Machine-learning estimates, not calculations

According to ML-estimated r2SCAN+rVV10, a R-3c Ti2O3(11-20)/I4_1/amd Sn(110) junction has an ideal work of separation (W_sep) of 0.8 J/m^2.

At the ML-estimated r2SCAN+rVV10 level, a Pnma PtSi(101)/P-3m1 PdTe2(0001) junction shows an ideal work of separation (W_sep) of 1.4 J/m^2.

At the ML-estimated r2SCAN+rVV10 level, a Pa-3 PdSb2(111)/Pnma Sr2Si(100) junction (remark: this method failed a lab check: work of separation) shows an ideal work of separation (W_sep) of 1.9 J/m^2.

According to ML-estimated r2SCAN+rVV10, a P4/mmm MnIr(112)/P6_3/mmc Pt2B(0001) junction has an ideal work of separation (W_sep) of 3.9 J/m^2.